Estimates for ideal, clean interfaces

We ran estimated r2SCAN+rVV10 on TiGa3(101) (I4/mmm)/K3P(0001) (P6_3/mmc) (remark: this method failed a lab check: work of separation) and found that its work of separation is 0.68 J/m².
When LaFeO3(100) (Pnma)/YTaO4(001) (P2/c) is calculated with estimated r2SCAN+rVV10, the work of separation is 1.56 J/m².
When TiS3(101) (P2_1/m)/SrTe(100) (Fm-3m) is calculated with estimated r2SCAN+rVV10, the work of separation is 0.35 J/m².
When Cr2AlC(0001) (P6_3/mmc)/FeP2(010) (Pnnm) is calculated with estimated r2SCAN+rVV10 (remark: this method failed a lab check: work of separation), the work of separation is 4.86 J/m².
When AgAlSe2(103) (I-42d)/LiNbO2(0001) (P6_3/mmc) is calculated with estimated r2SCAN+rVV10, the work of separation is 0.62 J/m².
When Zr5Te4(100) (I4/m)/Mo(111) (Im-3m) is calculated with estimated r2SCAN+rVV10, the work of separation is 2.4 J/m².
We ran estimated r2SCAN+rVV10 on Fm-3m LuS(100) on Pm-3n Nb3Au(110) and found that its work of separation is 2.46 J/m².
We ran estimated r2SCAN+rVV10 on Pnma CoB(001) on I4/mcm Zr2Ni(110) and found that its work of separation is 5.1 J/m².
When Hf(0001) (P6_3/mmc)/TiIr3(100) (Pm-3m) is calculated with estimated r2SCAN+rVV10, the work of separation is 6.57 J/m².
When Ir3Si(001) (I4/mcm)/In(110) (I4/mmm) is calculated with estimated r2SCAN+rVV10, the work of separation is 3.4 J/m².
We ran estimated r2SCAN+rVV10 on Ti5Si3(10-10) (P6_3/mcm)/V3B2(110) (P4/mbm) and found that its work of separation is 5.96 J/m².
We ran estimated r2SCAN+rVV10 on P-31m Ta2N(0001) on Fd-3m Ge(111) (remark: this method failed a lab check: work of separation) and found that its work of separation is 3.35 J/m².
We ran estimated r2SCAN+rVV10 on C(0001) (P6_3/mmc)/RbSmSe2(0001) (R-3m) (remark: this method failed a lab check: work of separation) and found that its work of separation is 0.21 J/m².
We ran estimated r2SCAN+rVV10 on SrTiO3(100) (Pm-3m)/PtGeSe(010) (Pca2_1) and found that its work of separation is 0.6 J/m².
We ran estimated r2SCAN+rVV10 on Ir3Si(001) (I4/mcm)/Nb3Pt(110) (Pm-3n) and found that its work of separation is 5.8 J/m².
When the Ga2O3(100) (β-gallia structure)–Sc(0001) interface is calculated with estimated r2SCAN+rVV10 (remark: this method failed a lab check: a work of adhesion's change between two substrates), the work of separation is 2.38 J/m².